{"compound": "CuCo4Pd2Pt12", "space_group": "P-31m", "system": "(0001) face", "method": "ML-RPBE", "adsorption energy of HCOO by RPBE [eV]": 0.0}
{"compound": "RhGa", "space_group": "Pm-3m", "system": "(211) face", "method": "ML-RPBE", "adsorption energy of CO by RPBE [eV]": -1.3}
{"compound": "Cu6AlN8", "space_group": "Fm-3m", "system": "(111) surface", "method": "ML-RPBE", "adsorption energy of N by RPBE [eV]": 1.3}
{"compound": "Co3PdCu2", "space_group": "P-1", "system": "(001) face", "method": "ML-RPBE", "adsorption energy of N by RPBE [eV]": 0.8}
{"compound": "Pr2Ti2O7 (praseodymium titanate)", "space_group": "Fd-3m", "system": "(110) face", "method": "ML-RPBE", "adsorption energy of OH by RPBE [eV]": 1.1}
{"compound": "La2MnRu2", "space_group": "Immm", "system": "(010) face", "method": "an ML model of the study of adsorption in HSE06 (starting from r²SCAN's structures)", "adsorption energy of O by HSE06 [eV]": -2.0}
{"compound": "Y2Hf2N3", "space_group": "C2/m", "system": "(31-1) face", "method": "ML-RPBE", "adsorption energy of O by RPBE [eV]": -2.9}
{"compound": "half-Heusler HfRuSb", "system": "(111) face", "method": "ML-RPBE", "adsorption energy of O by RPBE [eV]": -1.5}
{"compound": "Ge2S3", "space_group": "P-31m", "system": "(2-1-11) surface", "method": "ML-r2SCAN", "adsorption energy of F by r2SCAN [eV]": 0.3}
{"compound": "ScTiNb2C3O", "space_group": "R3m", "system": "(11-23) face", "method": "ML-RPBE", "adsorption energy of H by RPBE [eV]": -0.3}
{"compound": "K3Zr3V2Fe3S11", "space_group": "I4/mmm", "system": "(101) face", "method": "ML-RPBE", "adsorption energy of COOH by RPBE [eV]": -1.0}
{"compound": "CoUS3", "space_group": "Pnma", "system": "(021) face", "method": "ML-RPBE", "adsorption energy of N by RPBE [eV]": 0.7}
{"compound": "MnScGaO4", "space_group": "Imma", "system": "(110) surface", "method": "an ML model of the study of adsorption in HSE06 (starting from r²SCAN's structures)", "adsorption energy of OH by HSE06 [eV]": 0.2}
{"compound": "BaZnGaSnAs2Rh4", "space_group": "P-6m2", "system": "(10-11) face", "method": "ML-RPBE", "adsorption energy of S by RPBE [eV]": -1.2}
{"compound": "Fe3NiN", "space_group": "Pm-3m", "system": "(111) surface", "method": "ML-RPBE", "adsorption energy of O by RPBE [eV]": -0.5}
{"compound": "Rb3Ga2N", "space_group": "Immm", "system": "(010) face", "method": "ML-RPBE", "adsorption energy of S by RPBE [eV]": -1.6}